AlSiCN(01-12) surface in No. 160, from the bulk band edges by ML-HSE06 => E_vac − E_VBM 5.77 eV
Na4Ca8Mn4O21 in No. 164 by ML-r2SCAN+U => effective hole mass 11.6 m_0
Mg2Mn5Co2Pd in No. 10 by ML-r2SCAN => G 56 GPa
SrPbGaTaO6 in No. 146 by ML-HSE06 => high-frequency dielectric constant 4.72